Predictions of a model fitted to DFT for known or invented materials (not calculations):

At the ML-DFT-r2SCAN level, Cu1 Pt3 (Pm-3m) (remark: without LO-TO splitting) shows a highest zone-center phonon of 198 cm-1.

At the ML-DFT-r2SCAN level, La1 Li1 N4 Zr2 (Cmcm) shows an electron effective mass of 0.44 m_e.

According to ML-DFT-HSE06, Be8 Mn8 N24 Si7 V1 (P1) has a predicted band gap of 1.53 eV.

According to ML-DFT-r2SCAN, Ir4SnP3 (Fddd) has a formation energy of -0.45 eV/atom.

At the ML-HSE06 + spin-orbit coupling level, the junction between In0.375Al0.1875Ga0.4375As and AlPSb (Sb fraction 0.4375) on a (001) InP substrate (remark: this method failed a lab check) shows an electron barrier from the first layer into the second of 0.32 eV.

At the ML-DFT-r2SCAN level, Ag2 Co3 F5 Na6 S6 (P-4m2) shows a predicted band gap of 0.03 eV.

According to ML-r²SCAN+U, the (001) Cu3 Nb2 O12 Si2 surface (P-1) has an ionization potential of 7.44 eV.

According to ML-DFT-r2SCAN, the (110) Ag2 Mg1 Zn2 surface (P4/mmm) has a work function of 4.34 eV.

At the ML-DFT-r2SCAN level, Co2 Mn1 Pd2 Zr3 (Fdd2) shows a plasma frequency of 2.17 eV.

According to ML-r²SCAN with HSE06 band edges, GaAs(100) with a ZrVSi overlayer (remark: this method failed a lab check) has an electron barrier of 0.54 eV.

At the ML-DFT-r2SCAN level, Pt alloyed with C (T = 800 K) shows a free energy of segregation to grain boundaries of -0.32 eV.

At the ML-DFT-r2SCAN level, ZnS(110) with a Nb4N5 overlayer shows an interface energy of 1.46 J/m².